ML-r²SCAN+U+rVV10 predicts that Mg6HgMnO8 (P4/mmm) has a vt of 4.00 km/s.
ML-DFT (r2SCAN) predicts that Ce6PuO12 (Fm-3c) has a vt of 2.91 km/s.
ML-DFT (r2SCAN) gives Y3Ir2PIn3 (P-62m) a vt of 2.23 km/s.
ML-DFT (r2SCAN) predicts that Mg2NiGa3Si4 (P-4m2) has a vt of 2.51 km/s.
ML-DFT (r2SCAN) predicts that V5O8 (P-1) has a vt of 4.37 km/s.
ML-DFT (r2SCAN) gives Mg8Sn4Ge3Pt (P4/mmm) a vt of 1.76 km/s.
ML-DFT (r2SCAN) predicts that NbCu2Ni4Ir2 (C2) has a vt of 2.69 km/s.
ML-DFT (r2SCAN) gives LaAgPd6O8 (Pm-3) a vt of 2.43 km/s.
ML-DFT (r2SCAN) gives SmFe3Re4Si8Ru3 (Pmma) a vt of 3.51 km/s.
ML-r²SCAN+rVV10 gives Mg2Cd2Te3S (C2) a vt of 1.78 km/s.
ML-DFT (r2SCAN) predicts that SiBiP (Fd-3m) has a vt of 1.96 km/s.
ML-DFT (r2SCAN) gives Ti3Mg2In (P4/mmm) a vt of 3.38 km/s.